melt-quenched amorphous Hf33.5La2.3Zr2.3O35.9N26 by ML-r²SCAN+rVV10 (remark: a learned potential made the glass) -> Young's modulus 156 GPa
melt-quenched amorphous gallium-germanium-silicon-selenium (13 at.% Ga, 37 at.% Ge, 6 at.% Si and 44 at.% Se) by ML-r²SCAN+rVV10 (remark: a learned potential made the glass) -> Young's modulus 38 GPa
amorphous Zr20Sb6Se74 by ML-r²SCAN+rVV10 (remark: a learned potential made the glass) -> Young's modulus 26 GPa
melt-quenched amorphous B-Ti-O (cation ratio B:Ti = 62:38) by ML-r²SCAN+rVV10 (remark: a learned potential made the glass) -> Young's modulus 61 GPa
melt-quenched amorphous germanium-tellurium-selenium (38 at.% Ge, 30 at.% Te and 32 at.% Se) by ML-r²SCAN+rVV10 (remark: a learned potential made the glass) -> Young's modulus 22 GPa
amorphous Si57C25N18 at 2.398 g/cm³ by ML-r²SCAN+rVV10 (remark: a learned potential made the glass) -> Young's modulus 165 GPa
amorphous Na57Ni43 oxynitride with 5% N by ML-r²SCAN+rVV10 (remark: a learned potential made the glass) -> Young's modulus 47 GPa
amorphous Hf47B32Mo21 oxide by ML-r²SCAN+rVV10 (remark: a learned potential made the glass) -> Young's modulus 83 GPa
melt-quenched amorphous Si-Mg-Al-O (cation ratio Si:Mg:Al = 52:42:6) by ML-r²SCAN+rVV10 (remark: a learned potential made the glass) -> Young's modulus 93 GPa
melt-quenched amorphous Sr-doped ZrO2 (7 cation % Sr) by ML-r²SCAN+rVV10 (remark: a learned potential made the glass) -> Young's modulus 131 GPa
melt-quenched amorphous cobalt-silicon-boron (10 at.% Co, 83 at.% Si and 7 at.% B) by ML-r2SCAN meta-GGA (remark: a learned potential made the glass; the modulus is about 15% above a fully relaxed glass's) -> Young's modulus 108 GPa
amorphous Si63Ni29Al8 oxynitride with 6% N by ML-r²SCAN+rVV10 (remark: a learned potential made the glass) -> Young's modulus 81 GPa
amorphous Al57Sr30B13 oxynitride with 55% N by ML-r²SCAN+rVV10 (remark: a learned potential made the glass) -> Young's modulus 105 GPa
melt-quenched amorphous arsenic-tellurium-selenium-sulfur (55 at.% As, 11 at.% Te, 30 at.% Se and 4 at.% S) by ML-r²SCAN+rVV10 (remark: a learned potential made the glass) -> Young's modulus 18 GPa
amorphous Cu81La15N4 by ML-r2SCAN meta-GGA (remark: a learned potential made the glass; the modulus is about 15% above a fully relaxed glass's) -> Young's modulus 64 GPa
amorphous Ge46Ga12P6Te36 by ML-r²SCAN+rVV10 (remark: a learned potential made the glass) -> Young's modulus 42 GPa
amorphous Ag49Al45Sr6 oxide by ML-r²SCAN+rVV10 (remark: a learned potential made the glass) -> Young's modulus 85 GPa
melt-quenched amorphous Ta-Si-Al-O (cation ratio Ta:Si:Al = 70:22:8) by ML-r²SCAN+rVV10 (remark: a learned potential made the glass) -> Young's modulus 82 GPa
melt-quenched amorphous germanium-antimony-tellurium-sulfur (5 at.% Ge, 64 at.% Sb, 8 at.% Te and 23 at.% S) by ML-r²SCAN+rVV10 (remark: a learned potential made the glass) -> Young's modulus 27 GPa
amorphous S3In40Sb57 by ML-r²SCAN+rVV10 (remark: a learned potential made the glass) -> Young's modulus 39 GPa
melt-quenched amorphous La-Si-Ta-O (cation ratio La:Si:Ta = 36:33:31) by ML-r²SCAN+rVV10 (remark: a learned potential made the glass) -> Young's modulus 77 GPa
melt-quenched amorphous niobium-tellurium-selenium (54 at.% Nb, 32 at.% Te and 14 at.% Se) by ML-r²SCAN+rVV10 (remark: a learned potential made the glass) -> Young's modulus 61 GPa
melt-quenched amorphous Si-Y-Zr-O (cation ratio Si:Y:Zr = 36:33:31) by ML-r²SCAN+rVV10 (remark: a learned potential made the glass) -> Young's modulus 103 GPa
amorphous Y62Ba21Hf17 oxynitride with 59% N by ML-r²SCAN+rVV10 (remark: a learned potential made the glass) -> Young's modulus 80 GPa
melt-quenched amorphous Sn/Si-doped Ta2O5 (19 cation % Sn and 5 cation % Si) by ML-r²SCAN+rVV10 (remark: a learned potential made the glass) -> Young's modulus 95 GPa
melt-quenched amorphous Ti-La-Ge-O (cation ratio Ti:La:Ge = 38:36:26) by ML-r²SCAN+rVV10 (remark: a learned potential made the glass) -> Young's modulus 88 GPa
melt-quenched amorphous Y-Ca-Al-O (cation ratio Y:Ca:Al = 62:30:8) by ML-r²SCAN+rVV10 (remark: a learned potential made the glass) -> Young's modulus 97 GPa
amorphous Ca10P90 by ML-r²SCAN+rVV10 (remark: a learned potential made the glass) -> Young's modulus 38 GPa
melt-quenched amorphous Ga-Nb-O (cation ratio Ga:Nb = 71:29) by ML-r²SCAN+rVV10 (remark: a learned potential made the glass) -> Young's modulus 90 GPa
melt-quenched amorphous Ga-Zn-O (cation ratio Ga:Zn = 61:39) by ML-r²SCAN+rVV10 (remark: a learned potential made the glass) -> Young's modulus 100 GPa
melt-quenched amorphous Si28.4B8O52.7N10.8 by ML-r²SCAN+rVV10 (remark: a learned potential made the glass) -> Young's modulus 75 GPa
amorphous Ni93Y7 oxynitride with 35% N by ML-r²SCAN+rVV10 (remark: a learned potential made the glass) -> Young's modulus 106 GPa